Estimates for ideal, clean interfaces

estimated r2SCAN+rVV10 predicts that Te$_2$O$_5$(001) with a Ti$_5$Al$_2$C$_3$(0001) overlayer (remark: this method failed a lab check: work of separation) has a work of separation of 3.94 J/m².